Predictions of a model fitted to DFT for materials that may not exist (not first-principles results):

When the Hg0.5625Zn0.1875Cd0.25Te/HgMgTe (12.5% Hg) heterojunction on a (001) Zn0.0625Mg0.9375Te substrate is calculated with ML-HSE06+SOC (remark: this method failed a lab check), the valence-band edge of Hg0.5625Zn0.1875Cd0.25Te above that of Hg0.125Mg0.875Te is 0.80 eV.